## Lu4Sc2O9 (space group R-3c), (01-12) surface
an ML model of the study of adsorption in HSE06 (starting from r²SCAN's structures) results
HSE06-calculated hydrogen adsorption energy ΔE_H: 0.7 eV